Within ML-r²SCAN, the (10-2) face of gadolinium indium oxide Gd$_{3}$In$_{5}$O$_{12}$ (Pm) is found to have an ionization energy of 5.86 eV.
Within ML-r2SCAN+U, ZnMn$_{4}$Si$_{5}$O$_{15}$ (001) (P-1) is found to have an ionization energy of 5.95 eV.
Na$_{2}$P$_{2}$S$_{6}$ (110) (Immm) was studied in ML-r2SCAN+rVV10, where its ionization energy equals 5.95 eV.
Within ML-r²SCAN, ordered Ba$_{0.5}$Ca$_{0.5}$LiAgTeSe (210) (Pnma) is found to have an ionization energy of 4.64 eV.
Within ML-r2SCAN+rVV10, the (001) surface of KHg2AlTe4 (P2/c) is found to have an ionization energy of 4.95 eV.
The (010) face of zinc nickel telluride ZnNiTe$_{2}$ (P1) was studied in ML-r2SCAN+U, where its ionization energy equals 5.06 eV.
The (110) face of mercury nickel oxide HgNi$_{26}$O$_{27}$ (F-43m) was studied in ML-r²SCAN, where its ionization energy equals 4.79 eV.
ordered CaCd$_{0.75}$Zn$_{0.25}$Hf$_{2}$O$_{6}$ (021) (Pmc2$_{1}$) was studied in ML-r²SCAN, where its ionization energy equals 5.97 eV.
Within ML-r2SCAN+rVV10, the (201) surface of Cs2Pd3SnS6 (C2221) is found to have an ionization energy of 4.52 eV.
Tl$_{2}$SeO (110) (P4/mbm) was studied in ML-r2SCAN+rVV10, where its ionization energy equals 4.69 eV.
Within ML-r²SCAN, the (201) face of barium strontium yttrium sulfide BaSrY$_{2}$S$_{5}$ (Pnma) is found to have an ionization energy of 5.06 eV.
The (110) face of zinc tantalum nitride ZnTa$_{2}$N$_{4}$ (Fd-3m) was studied in ML-r²SCAN, where its ionization energy equals 4.66 eV.
The (001) surface of Mg3Al4S9 (P-1) was studied in ML-r²SCAN, where its ionization energy equals 6.24 eV.
Within ML-r2SCAN+rVV10, rock salt CsI (100) is found to have an ionization energy of 5.72 eV.
Within ML-r2SCAN+rVV10, MgIn$_{2}$SiP$_{4}$ (102) (I-42m) is found to have an ionization energy of 5.58 eV.
Cd$_{3}$AsP (101) (P4$_{2}$/nmc) was studied in ML-r²SCAN, where its ionization energy equals 4.66 eV.
The (11-20) face of copper tantalum oxide Cu$_{3}$TaO$_{4}$ (P-62m) was studied in ML-r²SCAN, where its ionization energy equals 5.01 eV.
Sr$_{2}$Ca$_{2}$As$_{2}$O (001) (I4/mmm) was studied in ML-r2SCAN+rVV10, where its ionization energy equals 2.97 eV.
Within ML-r2SCAN+rVV10, B$_{2}$O$_{2}$S (010) (Pnnm) is found to have an ionization energy of 6.81 eV.
The (100) surface of Cs2TlBiTe3 (P213) was studied in ML-r2SCAN+rVV10, where its ionization energy equals 4.15 eV.
Within ML-r2SCAN+U, the (100) face of manganese hafnium oxide Mn$_{2}$HfO$_{4}$ (Pnma) is found to have an ionization energy of 4.43 eV.
The (110) face of zinc beryllium oxide Zn$_{3}$BeO$_{4}$ (I-42m) was studied in ML-r²SCAN, where its ionization energy equals 6.36 eV.
ZnIn$_{2}$GeN$_{4}$ (102) (I-42m) was studied in ML-r2SCAN+rVV10, where its ionization energy equals 5.40 eV.
Within ML-r²SCAN, the (102) face of sodium yttrium titanium oxide NaYTiO$_{4}$ (Pbcm) is found to have an ionization energy of 5.45 eV.